Rough figures, taken from calculations and perturbed at random

approximate HSE06 run on Hf0.5Zr0.5O2 in hafnia's polar orthorhombic form, with Hf and Zr in alternate (001) planes, single N atom replacing O directly beside substitutional La on the Zr site finished: transition level above valence band (+1/0) = 2.3 eV
approximate HSE06 run on α-Al2O3, Si_Al-Ti_Al complex finished: transition level above valence band (-2/-3) = 7.96 eV